Estimates, from a fitted model

For each compound: ML-estimated formation enthalpy [eV/atom]; ML-estimated volume per atom [Å³/atom]; ML-estimated Debye temperature [K]; ML-estimated thermal conductivity [W/(m K)]
Ge2P2S5 is -0.32 23.8 217 3.06
SrTe6O13 (R-3, No. 148) is -1.37 15.57 245 1.36
Ir5Ga6 is -0.46 14.39 271 20.4
NaSeON is -0.58 18.02 227 1.63
TaC0.9016Si0.0784 is -0.70 11.32 535 24.7
NiO4Rh2 is -1.04 10.78 367 7.5
Au2Sb is -0.02 20.0 166 25.5
Mn4Ge5 is -0.13 14.46 402 6.5
NScO4 (Pbcn) is -1.67 11.90 420 3.99
Sr3Tl2F8 is -3.36 18.18 237 1.20
BaS2O6F2 is -2.25 14.42 274 1.24
CsVNa2Se4 is -1.08 31.1 147 0.66
LaCl3O12 (P63/m, No. 176) is -0.72 13.74 288 2.13
Mn0.11Cu1.146Fe1.719O4 is -1.45 10.48 479 5.6
YAgS2 is -1.57 22.6 244 1.17
Hf3V2Mn4 is -0.24 15.49 314 10.2